HgSe/ZnSe0.25Te0.75 on InP(001) by ML-HSE06+SOC (remark: this method failed a lab check) => valence band offset Ev(HgSe) − Ev(ZnSe0.25Te0.75) -0.10 eV
Au (001) in contact with Hf-terminated aluminium diboride-type HfB2 (0001) by ML-r²SCAN+rVV10 (remark: this method failed a lab check) => interface separation energy 4.45 J m⁻²
Ba3Mg3Ni4O10 (space group I-4) by ML-r²SCAN+U => hole mass 7.9 m_e
Zr8Zn (001) surface (space group C2/m, no. 12) by ML-r²SCAN => specific surface energy 1.63 J m⁻²
BaBeAlTe3 (space group C2221, no. 20), neutral Te vacancy, tellurium-rich environment by ML-r²SCAN+rVV10 => E_f 2.80 eV
β-Mo2N (001) contact on tetragonal CdZnTe2 (001) [zincblende (100)], coincidence cell 3 by ML-r²SCAN+rVV10 with HSE06 band edges (remark: this method failed a lab check) => electron injection barrier 0.60 eV
crystalline AlSc on a-Al2O3 by ML-r²SCAN (remark: a learned potential made the glass; this method failed a lab check) => effective workfunction Φ_eff 3.46 eV
DyIn3Ga2B2O12 (space group P63mc), at 300 K by ML-r²SCAN => κL (isotopically pure) 6.2 W/(m·K)
Zr2Ni2GaBi (space group I-42d), Ge on Ga's site by ML-HSE (remark: further charges may be stable) => donor level (1+/0) above Ev 0.60 eV
interface between Sc3In and GaAs (110) by ML-r²SCAN => interfacial energy -1.51 J m⁻²
PbBiVO5 (space group C2/m, no. 12) by ML-r²SCAN => r2SCAN high-frequency relative permittivity 4.97
ScSiTe3 (0001) surface (space group R-3, no. 148) by ML-r²SCAN => specific surface energy 0.04 J m⁻²
TiTe (101) surface (space group Pnma, no. 62) by ML-r²SCAN => r²SCAN adsorption energy of H -1.02 eV
monoclinic Pt5Se4 (001) deposited on rhombohedral GeTe (11-20) by ML-r²SCAN+rVV10 (remark: this method failed a lab check) => work of separation per unit area 0.77 J m⁻²
Nd2YSc3Rh6O18 (space group Ia-3, no. 206), neutral O vacancy, oxygen-rich environment by ML-r²SCAN => E_f 3.63 eV
AgPd3 (space group Pmmn, no. 59) by ML-r²SCAN => unscreened plasma frequency 4.81 eV